Neural-network predictions for possibly hypothetical materials.

amorphous Ga0.6Al0.4O0.91N0.39 on monolayer WS2 by ML-r²SCAN with hybrid band edges (remark: a learned potential made the glass; this method failed a lab check) -> conduction-band offset ΔE_c (Ga0.6Al0.4O0.91N0.39 relative to WS2) 0.42 eV
amorphous Hf0.6Y0.4O1.8 on InGaAs2 by ML-r²SCAN with hybrid band edges (remark: a learned potential made the glass; this method failed a lab check) -> conduction-band offset ΔE_c (Hf0.6Y0.4O1.8 relative to InGaAs2) 2.85 eV
a-Sc0.7Ti0.3O1.65 deposited on Si by ML-r²SCAN with hybrid band edges (remark: a learned potential made the glass; this method failed a lab check) -> conduction-band offset ΔE_c (Sc0.7Ti0.3O1.65 relative to Si) 0.85 eV
a-Zr0.8La0.2O1.9 deposited on GaN by ML-r²SCAN with hybrid band edges (remark: a learned potential made the glass; this method failed a lab check) -> conduction-band offset ΔE_c (Zr0.8La0.2O1.9 relative to GaN) 1.47 eV
a-Mg0.6La0.4O1.2 deposited on GaN by ML-r²SCAN with hybrid band edges (remark: a learned potential made the glass; this method failed a lab check) -> conduction-band offset ΔE_c (Mg0.6La0.4O1.2 relative to GaN) 1.41 eV
amorphous Al0.6Tm0.4O1.5 on InGaAs2 by ML-r²SCAN with hybrid band edges (remark: a learned potential made the glass; this method failed a lab check; 4f levels left out) -> conduction-band offset ΔE_c (Al0.6Tm0.4O1.5 relative to InGaAs2) 2.98 eV
amorphous Al0.9In0.1O1.29N0.14 on 4H-SiC by ML-r²SCAN with hybrid band edges (remark: a learned potential made the glass; this method failed a lab check) -> conduction-band offset ΔE_c (Al0.9In0.1O1.29N0.14 relative to 4H-SiC) -0.11 eV
a-Zr0.7Sn0.3O2 deposited on Ge by ML-r²SCAN with hybrid band edges (remark: a learned potential made the glass; this method failed a lab check) -> conduction-band offset ΔE_c (Zr0.7Sn0.3O2 relative to Ge) 1.39 eV
amorphous Ca0.5P0.5O1.5N0.17 on InP by ML-r²SCAN with hybrid band edges (remark: a learned potential made the glass; this method failed a lab check) -> conduction-band offset ΔE_c (Ca0.5P0.5O1.5N0.17 relative to InP) 3.91 eV
a-Ca0.9Ti0.1O1.1 deposited on GaSb by ML-r²SCAN with hybrid band edges (remark: a learned potential made the glass; this method failed a lab check) -> conduction-band offset ΔE_c (Ca0.9Ti0.1O1.1 relative to GaSb) 1.86 eV
a-Sr0.6B0.4O0.73N0.31 deposited on GaN by ML-r²SCAN with hybrid band edges (remark: a learned potential made the glass; this method failed a lab check) -> conduction-band offset ΔE_c (Sr0.6B0.4O0.73N0.31 relative to GaN) 1.46 eV
a-Sc0.9Ta0.1O1.37N0.15 deposited on Ge by ML-r²SCAN with hybrid band edges (remark: a learned potential made the glass; this method failed a lab check) -> conduction-band offset ΔE_c (Sc0.9Ta0.1O1.37N0.15 relative to Ge) 2.32 eV
a-AlO1.29N0.14 deposited on Ge by ML-r²SCAN with hybrid band edges (remark: a learned potential made the glass; this method failed a lab check) -> conduction-band offset ΔE_c (Al1O1.29N0.14 relative to Ge) 2.56 eV
amorphous B0.7Si0.3O1.2N0.3 on monolayer MoS2 by ML-r²SCAN with hybrid band edges (remark: a learned potential made the glass; this method failed a lab check) -> conduction-band offset ΔE_c (B0.7Si0.3O1.2N0.3 relative to MoS2) 3.19 eV
a-B0.5Si0.5O0.7N0.7 deposited on GaAs by ML-r²SCAN with hybrid band edges (remark: a learned potential made the glass; this method failed a lab check) -> conduction-band offset ΔE_c (B0.5Si0.5O0.7N0.7 relative to GaAs) 3.47 eV
amorphous Hf0.7B0.3O1.85 on GaN by ML-r²SCAN with hybrid band edges (remark: a learned potential made the glass; this method failed a lab check) -> conduction-band offset ΔE_c (Hf0.7B0.3O1.85 relative to GaN) 2.38 eV
amorphous Ti0.9Si0.1O2 on GaN by ML-r²SCAN with hybrid band edges (remark: a learned potential made the glass; this method failed a lab check) -> conduction-band offset ΔE_c (Ti0.9Si0.1O2 relative to GaN) 0.78 eV
a-Nb0.8Zr0.2O2.4 deposited on 4H-SiC by ML-r²SCAN with hybrid band edges (remark: a learned potential made the glass; this method failed a lab check) -> conduction-band offset ΔE_c (Nb0.8Zr0.2O2.4 relative to 4H-SiC) -0.16 eV
a-Sc0.6Ni0.4O1.3 deposited on GaN by ML-r²SCAN with hybrid band edges (remark: a learned potential made the glass; this method failed a lab check) -> conduction-band offset ΔE_c (Sc0.6Ni0.4O1.3 relative to GaN) 1.52 eV
a-La0.7Ta0.3O1.8 deposited on InAlAs2 by ML-r²SCAN with hybrid band edges (remark: a learned potential made the glass; this method failed a lab check) -> conduction-band offset ΔE_c (La0.7Ta0.3O1.8 relative to InAlAs2) 1.89 eV
amorphous Al0.8Sc0.2O0.91As0.39 on InP by ML-r²SCAN with hybrid band edges (remark: a learned potential made the glass; this method failed a lab check) -> conduction-band offset ΔE_c (Al0.8Sc0.2O0.91As0.39 relative to InP) 2.22 eV
a-Al0.7Lu0.3O1.5 deposited on Ge by ML-r²SCAN with hybrid band edges (remark: a learned potential made the glass; this method failed a lab check) -> conduction-band offset ΔE_c (Al0.7Lu0.3O1.5 relative to Ge) 2.86 eV
amorphous Ge0.5Ta0.5O1.37N0.59 on 4H-SiC by ML-r²SCAN with hybrid band edges (remark: a learned potential made the glass; this method failed a lab check) -> conduction-band offset ΔE_c (Ge0.5Ta0.5O1.37N0.59 relative to 4H-SiC) 0.13 eV
a-Ti0.6Ga0.4O1.8 deposited on 1L-WSe2 by ML-r²SCAN with hybrid band edges (remark: a learned potential made the glass; this method failed a lab check) -> conduction-band offset ΔE_c (Ti0.6Ga0.4O1.8 relative to WSe2) 0.06 eV
a-Tm0.6Sm0.4O1.5 deposited on GaN by ML-r²SCAN with hybrid band edges (remark: a learned potential made the glass; this method failed a lab check; 4f levels left out) -> conduction-band offset ΔE_c (Tm0.6Sm0.4O1.5 relative to GaN) 1.33 eV
a-Mg0.9Al0.1O1.05 deposited on SiGe3 by ML-r²SCAN with hybrid band edges (remark: a learned potential made the glass; this method failed a lab check) -> conduction-band offset ΔE_c (Mg0.9Al0.1O1.05 relative to SiGe3) 2.07 eV
a-Nb0.8Zr0.2O1.75N0.44 deposited on GaN by ML-r²SCAN with hybrid band edges (remark: a learned potential made the glass; this method failed a lab check) -> conduction-band offset ΔE_c (Nb0.8Zr0.2O1.75N0.44 relative to GaN) 0.36 eV
amorphous Hf0.8Sm0.2O1.38N0.35 on GaN by ML-r²SCAN with hybrid band edges (remark: a learned potential made the glass; this method failed a lab check; 4f levels left out) -> conduction-band offset ΔE_c (Hf0.8Sm0.2O1.38N0.35 relative to GaN) 1.34 eV
a-Nd2O3 deposited on 4H-SiC by ML-r²SCAN with hybrid band edges (remark: a learned potential made the glass; this method failed a lab check; 4f levels left out) -> conduction-band offset ΔE_c (Nd2O3 relative to 4H-SiC) -0.34 eV
a-Si0.7B0.3O1.85 deposited on InAs by ML-r²SCAN with hybrid band edges (remark: a learned potential made the glass; this method failed a lab check) -> conduction-band offset ΔE_c (Si0.7B0.3O1.85 relative to InAs) 5.11 eV
a-Hf2Lu2O7 deposited on 1L-MoSe2 by ML-r²SCAN with hybrid band edges (remark: a learned potential made the glass; this method failed a lab check) -> conduction-band offset ΔE_c (Hf2Lu2O7 relative to MoSe2) 2.49 eV
amorphous Ta0.6Y0.4O2.1 on 4H-SiC by ML-r²SCAN with hybrid band edges (remark: a learned potential made the glass; this method failed a lab check) -> conduction-band offset ΔE_c (Ta0.6Y0.4O2.1 relative to 4H-SiC) 0.28 eV